Estimates, from a fitted model

For each compound: ML-estimated bulk modulus B [GPa]; ML-estimated Debye temperature [K]; ML-estimated heat of formation [eV per atom]
BaCuO2 = 85 326 -1.9
FeSiAl = 146 619 -0.36
NiF (Fm-3m) = 114 383 -1.4
Pr2Cr6In6Ni3S24 = 76 310 -1.0
IrOs3.95Co0.05 = 390 446 -0.02
RuAl5 = 118 452 -0.38
AgCr(WO3)2 (C2/c) = 156 368 -1.9
Yb4Co2Te = 50 174 -0.55
YSi4 = 92 480 -0.30
Al20.2As0.05V1.95 = 88 435 -0.14
Cs2Sc6Cr4Ag6O13 = 106 331 -2.2
Cr2GeO4 = 133 496 -2.1
Hf5Si3 = 146 354 -0.8
P2S3 = 13.7 226 -0.25
MnO3 = 26.4 296 -1.0
NdMn2SiN = 124 419 -0.8
InBSe3 = 34.2 195 -0.44
CaFeSbF = 65 288 -1.8
Ge0.98In0.02O1.984H0.019 = 85 454 -1.9
Yb0.99Er0.01 = 16.3 114 -0.04
SZn2 (P63/mmc) = 55 295 -0.53
BaCrTe4 = 32.3 160 -0.80
Ti0.6Ta0.4B = 238 694 -0.9
Sb2CdSi = 56 223 -0.03
Rb5HC2N4 = 23.2 178 -0.43
Pr3Ir5O12 = 189 358 -1.9
NaLuGeO4 = 98 389 -2.8
NdH2Se2Cl = 34.7 222 -1.3
RbYF4 = 48.5 306 -4.0
K2Ce(VO4)2 = 47.1 327 -2.8
Eu2Nb5Ge = 99 232 -0.26
Zr4N2O5 (I4cm) = 210 598 -3.2